According to ML-r2SCAN, ScCoBiTe2Ir [P213] has a longitudinal piezoelectric g constant maximised over direction of 14 mV m/N. At the ML-r2SCAN level, HgSiF6 [Fm-3m] shows a Debye temp. of 251 K. At the ML-r2SCAN level, SrCaSiAsPt6 [R-3m] shows a reflectance at 550 nm of 52.1 %. At the ML-r2SCAN+SOC level, Cd2ThF8 [I4/mmm] shows a valence-band spin-splitting constant of 0.0000 eV Å. At the ML-r2SCAN+rVV10 shifted to the HSE06 gap level, NaSbS2 (sodium antimony disulfide) [C2/c] shows a direct absorption onset at α = 1 μm⁻¹ of 1.74 eV. According to ML-r2SCAN, RbLiBaF4 [Cmcm] has an E_g (r2SCAN, no SOC) of 7.51 eV. According to ML-r2SCAN, Pd2Rh9Ir [P4/mmm] has an absorption cross section per unit volume of a small sphere in water from 400 to 700 nm of 6.91 μm²/μm³. At the ML-r2SCAN level, MoRu6Ag5 [Immm] shows an elastic tensor component C33 of 255 GPa.